Rough figures, taken from calculations and perturbed at random

## corundum (Al2O3), Cl on O's site next to a vacancy of O
approximate HSE06 results
binding energy (positive if they attract) (Cl_O(+1) + v_O(+1) → Cl_O–v_O(+2)): -0.11 eV

## alpha-quartz SiO2 (space group P3221), C at an O site paired with a P atom occupying a Si site
approximate HSE06 results
pair binding energy at total charge +1: 0.73 eV

## wurtzite GaN, substitutional Ge on the Ga sublattice paired with Si replacing a Ga atom
approximate HSE06 results
binding energy of the complex formed via Ge_Ga(+1) + Si_Ga(+1) → Ge_Ga–Si_Ga(+2): -0.5 eV

## diamond cubic Si (space group Fd-3m), complex of substitutional Sb on the Si sublattice and the Si vacancy
approximate HSE06 results
remark: the host may rearrange around v_Si(-2)
binding energy (positive if they attract) (Fermi level at the conduction band's bottom): 1.46 eV

## wurtzite AlN, Ga on Al's site next to interstitial N
approximate HSE06 results
stabilization energy of the pair in Ga_Al(0) + N_i(-3) → Ga_Al–N_i(-3): -0.06 eV